Estimates from a network trained on simulations for materials that may not exist (not first-principles results)

Formula	Method	Rigid work of separation [J m-2]
single-layer PtTe$_2$ in contact with In(101)	ML-r²SCAN+rVV10	0.57
single-layer SnO in contact with Sb(0001)	ML-r²SCAN+rVV10	0.24